Estimated by a model fitted to DFT

With ML-predicted r²SCAN+rVV10, we obtain for trigonal SiTe2 (01-11)/cubic NbN (100) an ideal work of separation (W_sep) of 1.4 J/m2.

Calculations on γ′-Cu3Al (001)/tetragonal WO3 (001) with ML-predicted r²SCAN+rVV10 (remark: this method failed a lab check: work of separation) yield an ideal work of separation (W_sep) of 1.1 J/m2.

With ML-predicted r²SCAN+rVV10, we obtain for fcc Au (111)/orthorhombic HfTe5 (021) an ideal work of separation (W_sep) of 0.9 J/m2.

With ML-predicted r²SCAN+rVV10, we obtain for cubic RbI (110)/monoclinic ScTaO4 (110) an ideal work of separation (W_sep) of 0.6 J/m2.

Calculations on FeB-type ZrGe (001)/trigonal SrMg2Sb2 (0001) with ML-predicted r²SCAN+rVV10 (remark: this method failed a lab check: work of separation) yield an ideal work of separation (W_sep) of 1.2 J/m2.

With ML-predicted r²SCAN+rVV10, we obtain for antiperovskite Ti3AlC (100)/β-Mo2N (100) an ideal work of separation (W_sep) of 5.3 J/m2.

With ML-predicted r²SCAN+rVV10, we obtain for pyrite-type PdSb2 (111)/α-Ti3SiC2 (0001) an ideal work of separation (W_sep) of 3.4 J/m2.

Calculations on bcc Mo (100)/β′-TaRu (111) with ML-predicted r²SCAN+rVV10 yield an ideal work of separation (W_sep) of 5.1 J/m2.